# ML estimates for possibly hypothetical materials

According to ML-r2SCAN+U, YFeSc2O6 (space group Pna2_1) has a modulus of rigidity of 77 GPa. According to ML-r2SCAN meta-GGA, Sm2Zr2O7 (space group Fd-3m) has a modulus of rigidity of 97 GPa. At the ML-r2SCAN meta-GGA level, LaZr3Ta2FeN8 (space group P1) shows a modulus of rigidity of 108 GPa. According to ML-r2SCAN+U, Li5Cu3O4 (space group P-1) has a modulus of rigidity of 34.1 GPa. According to ML-r2SCAN meta-GGA, Tm2V3SnGe5 (space group Pmm2) has a modulus of rigidity of 78 GPa. At the ML-r2SCAN meta-GGA level, ZrCu9Sn2 (space group P4/mmm) shows a modulus of rigidity of 46.8 GPa. According to ML-r2SCAN+D4, Cs2MgBr2F2 (space group C2/c) has a modulus of rigidity of 9.1 GPa. According to ML-r2SCAN meta-GGA, Zr2TcN (space group P4/mmm) has a modulus of rigidity of 112 GPa.